# Predictions of a model fitted to DFT for known or invented materials (not simulated directly)

Task: estimate the ML-r2SCAN result for Pb$_2$O$_3$ (P2$_1$/c).
Answer: low-frequency dielectric constant 25.2

Task: estimate the ML-r2SCAN and r2SCAN+rVV10 result for RbTbGeS$_4$ (P2$_1$).
Answer: low-frequency dielectric constant 9.1

Task: estimate the ML-r2SCAN+rVV10 result for CaZnSn2Te4 (Pna21).
Answer: low-frequency dielectric constant 43.7

Task: estimate the ML-r2SCAN+U, with HSE06's ε∞ result for Ba$_2$NiWO$_6$ (P1).
Answer: low-frequency dielectric constant 20.2